Machine-learning estimates, not calculations

crystal	functional	remark	work of separation [J/m²]
rhombohedral Bi₂Se₃ (0001)/orthorhombic SrV₂O₆ (100)	surrogate r²SCAN+rVV10	-	0.17
γ′-Cu₃Al (100)/tetragonal W₅Si₃ (110)	surrogate r²SCAN+rVV10	-	3.6
interface between Ir (111) and scheelite-type CaMoO₄ (001)	surrogate r²SCAN+rVV10	this method failed a lab check: a work of adhesion's change between two substrates	0.85
cubic BaSnO₃ (100)/orthorhombic PtGeSe (100)	surrogate r²SCAN+rVV10	-	1.83
tetragonal Ir₃Si (001)/tetragonal CuMnAs (001)	surrogate r²SCAN+rVV10	-	4.84
R-3m NaHF2(11-20) on I-42d CuGaSe2(110)	surrogate r²SCAN+rVV10	-	0.59
rock-salt ThSe (100)/rhombohedral KYS₂ (101̄4)	surrogate r²SCAN+rVV10	this method failed a lab check: work of separation	1.07
orthorhombic Ca₂Si (011)/half-Heusler LiAlGe (110)	surrogate r²SCAN+rVV10	-	1.09
tetragonal ZrS (001)/trigonal MgI₂ (011̄1)	surrogate r²SCAN+rVV10	this method failed a lab check: work of separation	0.31
tetragonal BaSrTi₂O₆ (110) [perovskite (100)]/orthorhombic SrZrO₃ (101)	surrogate r²SCAN+rVV10	-	3.01
tetragonal MnIr (112)/anti-ThCr2Si2-type Gd₂BiO₂ (103)	surrogate r²SCAN+rVV10	-	2.21
R-3 CaSnF6(01-12) on Imma Zn2SnO4(101) [spinel (111)]	surrogate r²SCAN+rVV10	-	0.64
tetragonal WSi₂ (001)/rhombohedral AgScO₂ (0001)	surrogate r²SCAN+rVV10	this method failed a lab check: work of separation	2.15
orthorhombic Nb₂B₃ (111)/tetragonal Nb₅Se₄ (100)	surrogate r²SCAN+rVV10	-	1.74
tetragonal TiGa₃ (112)/bcc K (100)	surrogate r²SCAN+rVV10	-	0.86
tetragonal Nb₅Te₄ (100)/orthorhombic Pd₂B (010)	surrogate r²SCAN+rVV10	-	0.9